Surrogate-model predictions

{"formula": "cubic BAs", "sg": "F-43m", "case": "Mn on B's site next to S on As's site", "xc": "ML-estimated HSE06", "pair binding energy for Mn_{B}⁰ + S_{As}⁻¹ ⇌ (Mn_{B}-S_{As})⁻¹ (isolated defects minus complex) [eV]": 0.98}
{"formula": "diamond-cubic Ge", "case": "Cl_{Ge}–Cu_{i} pair", "xc": "estimated HSE06", "pair binding energy for Cl_{Ge}⁺¹ + Cu_{i}⁺¹ ⇌ (Cl_{Ge}-Cu_{i})⁺² (isolated defects minus complex) [eV]": 0.51}
{"formula": "α-quartz SiO2", "sg": "P3221", "case": "interstitial H next to interstitial Na", "xc": "estimated HSE06", "pair binding energy for n-type limit, E_F = E_c (isolated defects minus complex) [eV]": -0.25}
{"formula": "monoclinic O2Zr", "sg": "P21/c, No. 14", "case": "P_{Zr}–V_{Zr} pair", "xc": "estimated HSE06", "pair binding energy for P_{Zr}⁺¹ + V_{Zr}⁻⁴ ⇌ (P_{Zr}-V_{Zr})⁻³ (isolated defects minus complex) [eV]": 2.02}
{"formula": "beta-CSi", "case": "Sc_{C}–H_{i} pair", "xc": "ML-estimated HSE06", "pair binding energy for Sc_{C}⁰ + H_{i}⁺¹ ⇌ (Sc_{C}-H_{i})⁺¹ (isolated defects minus complex) [eV]": 1.46}
{"formula": "diamond cubic Si", "sg": "Fd-3m, No. 227", "case": "Ni_{Si}–Cr_{i} pair", "xc": "surrogate HSE06", "pair binding energy for Ni_{Si}⁰ + Cr_{i}⁺¹ ⇌ (Ni_{Si}-Cr_{i})⁺¹ (isolated defects minus complex) [eV]": 0.86}
{"formula": "α-Al2O3", "sg": "R-3c", "case": "interstitial Cu next to interstitial Na", "xc": "estimated HSE06", "pair binding energy for p-type limit, E_F = E_v (isolated defects minus complex) [eV]": -0.9}
{"formula": "Cu2O", "sg": "Pn-3m, No. 224", "case": "Al_{Cu}–V_{Cu} pair", "xc": "ML-estimated HSE06", "pair binding energy for E_F = E_v + E_g/2 (isolated defects minus complex) [eV]": 1.58}
{"formula": "hexagonal GaN", "case": "Ga_{i}–Ga_{i} pair", "xc": "ML-HSE06", "pair binding energy for Ga_{i}⁺² + Ga_{i}⁺³ ⇌ (Ga_{i}-Ga_{i})⁺⁵ (isolated defects minus complex) [eV]": -2.14}
{"formula": "GaInO4Zn", "sg": "P2/m, No. 10", "case": "Hf_{Zn}–Li_{In} pair, an ordered alloy", "xc": "estimated HSE06", "pair binding energy for Hf_{Zn}⁺² + Li_{In}⁻² ⇌ (Hf_{Zn}-Li_{In})⁰ (isolated defects minus complex) [eV]": 1.45}
{"formula": "beta-N4Si3", "case": "Se_{N}–Sr_{Si} pair", "xc": "ML-predicted HSE06", "pair binding energy for n-type limit, E_F = E_c (isolated defects minus complex) [eV]": -0.22}
{"formula": "rutile O2Sn", "sg": "P42/mnm, No. 136", "case": "Lu_{Sn}–V_{O} pair", "xc": "ML-HSE06", "pair binding energy for Lu_{Sn}⁻¹ + V_{O}⁺¹ ⇌ (Lu_{Sn}-V_{O})⁰ (isolated defects minus complex) [eV]": 0.76}